NdAuSn in P63/mmc was studied in ML-DFT (r2SCAN) (remark: 4f levels left out), where its estimated band gap equals 0.00 eV.

Within ML-DFT (LDA), Ag3Zr in Pmmn is found to have an estimated band gap of 0.00 eV.

tetragonal ordered Ta$_{0.6}$Nb$_{0.4}$Pd$_3$ in P4/mmm was studied in ML-DFT (r2SCAN), where its estimated band gap equals 0.00 eV.

Within ML-r2SCAN+rVV10, trigonal BaNa$_2$CaSi$_3$O$_9$ in P3m1 is found to have an estimated band gap of 5.10 eV.

Within ML-DFT (r2SCAN), tetragonal La$_5$AuZn$_4$ in P4/mmm is found to have an estimated band gap of 0.00 eV.

Ti4AgIn in P4/mmm was studied in ML-DFT (r2SCAN), where its estimated band gap equals 0.00 eV.

Within ML-DFT-PBEsol, orthorhombic HfSnO$_4$ in Pmn2$_1$ is found to have an estimated band gap of 2.28 eV.

Within ML-DFT (r2SCAN), cubic ScZrPdAu in F$\bar{4}$3m is found to have an estimated band gap of 0.00 eV.

orthorhombic Ca$_4$NdTa$_2$CuO$_{12}$ in Pmm2 was studied in ML-r2SCAN+U (remark: 4f levels left out), where its estimated band gap equals 0.96 eV.

Within ML-DFT (r2SCAN), monoclinic Fr$_2$K$_3$F$_5$ in C2/m is found to have an estimated band gap of 5.87 eV.

Within ML-r2SCAN+rVV10, tetragonal CsLi$_6$Cu$_6$ in P4$_2$/mnm is found to have an estimated band gap of 0.00 eV.

NiSc2O4 in Fd-3m was studied in ML-DFT (r2SCAN), where its estimated band gap equals 2.10 eV.